Machine-learning estimates, not calculations

Within ML-predicted r2SCAN, interstitial Zr (Zrᵢ) diffusion in fluorite-type CaF₂ (space group Fm-3m) (charge state +2) is found to have a migration barrier of 2.24 eV.

Ta_B–Re_B in h-BN was studied in ML-predicted HSE06 (remark: shallow levels aren't counted), where its (-2/-1) level's depth below the conduction band minimum equals 0.43 eV.

F on As's site next to Mg on Ga's site in zinc-blende GaAs (space group F-43m) was studied in estimated HSE06, where its binding energy for (F_As-Mg_Ga) (q = -1) from F_As (q = 0) + Mg_Ga (q = -1) (positive means attraction) equals 1.15 eV.

Within ML-predicted HSE06, Zr_Sn–Ga_Sn in tetragonal rutile SnO₂ is found to have a binding energy for (Ga_Sn-Zr_Sn) (q = +1) from Ga_Sn (q = +1) + Zr_Sn (q = 0) (positive means attraction) of 0.29 eV.

Within ML-estimated HSE06, Be on Mo's site next to Fe on Mo's site in 2H-MoS2 (space group P63/mmc) (remark: shallow levels aren't counted) is found to have a (-2/-1) level's depth below the conduction band minimum of 0.77 eV.

Within ML-estimated HSE06, Cᵢ–Fe_La in hexagonal La₂O₃ is found to have a binding energy for (Fe_La-Cᵢ) (q = +5) from Fe_La (q = +1) + Cᵢ (q = +4) (positive means attraction) of 0.53 eV.

Within ML-predicted HSE06, F on O's site next to a vacancy of O in MgO (space group Fm-3m) is found to have a binding energy for (F_O-Va_O) (q = 0) from F_O (q = +1) + Va_O (q = 0) + e⁻ (positive means attraction) of 0.16 eV.

Lu on W's site next to interstitial Cl in 2H-WS2 (space group P63/mmc) was studied in ML-predicted HSE06 (remark: shallow levels aren't counted), where its (-1/0) level's depth below the conduction band minimum equals 0.14 eV.

Within ML-HSE06, Sb on Al's site next to interstitial N in θ-Al2O3 (space group C2/m) (remark: shallow levels aren't counted) is found to have a (+1/+2) level relative to the valence band maximum of 1.22 eV.

Naᵢ–Hᵢ in rutile (TiO₂) was studied in ML-predicted HSE06, where its binding energy for (Hᵢ-Naᵢ) (q = +1) from Hᵢ (q = 0) + Naᵢ (q = +1) (positive means attraction) equals -0.03 eV.

Cᵢ–Zr_Si in beta-Si₃N₄ was studied in ML-HSE06, where its binding energy for (Zr_Si-Cᵢ) (q = -2) from Zr_Si (q = 0) + Cᵢ (q = -2) (positive means attraction) equals 1.48 eV.

Within ML-predicted HSE06, P on Al's site next to Sn on Al's site in wurtzite AlN (space group P63mc) is found to have a binding energy for neutral defects (positive means attraction) of 1.02 eV.